Compound; Space group; System; Theory; Remark; Result
Os(0001)/sinoite-structured Si2N2O(010); -; -; ML-r2SCAN+rVV10; this method failed a lab check; work of separation 2.44 J/m²
ZnGeP2; I-42d; (110) surface; ML-r²SCAN; -; ionization potential 5.54 eV
glassy nickel-iron-silicon (19 at.% Ni, 5 at.% Fe and 76 at.% Si); -; -; ML-r²SCAN; "a learned potential made the glass; the modulus is about 15% above a fully relaxed glass's"; Young's modulus 114 GPa
Cs2HgS2; I4/mmm; (110) surface, from the bulk band edges; ML-HSE06; -; ionization potential 4.91 eV
film of LaRh2(111) [Fd-3m] on CaF2(111) [Fm-3m], lattice match 2; -; -; ML-r2SCAN+rVV10; this method failed a lab check; work of separation 0.68 J/m²
monolayer h-BN on a TaS2 electrode; -; -; ML-r2SCAN+rVV10 with HSE06 band edges; this method failed a lab check; electron barrier 3.99 eV
Ti(0001)/rock salt-structured TiN(001); -; -; ML-r2SCAN+rVV10; this method failed a lab check; work of separation 3.37 J/m²
CrThS3; Pnma; -; ML-r2SCAN and HSE06; -; static dielectric constant 21.2